Approximate values from a learned model for possibly hypothetical materials

When amorphous Si14Sb7Se79 (at.%) is calculated with ML-r2SCAN+D3 (remark: a learned potential made the glass), the E_form is -0.15 eV atom⁻¹.
We ran ML-r2SCAN on amorphous As63Al15Sc13Ti9 oxide (remark: a learned potential made the glass) and found that its E_form is -2.38 eV atom⁻¹.
We ran ML-r2SCAN on amorphous (SiO2)0.925(La2O3)0.048(Y2O3)0.027 (remark: a learned potential made the glass) and found that its E_form is -3.03 eV atom⁻¹.
When a-Ti15.8Al15.1Si5O64.2 is calculated with ML-r2SCAN (remark: a learned potential made the glass), the E_form is -3.02 eV atom⁻¹.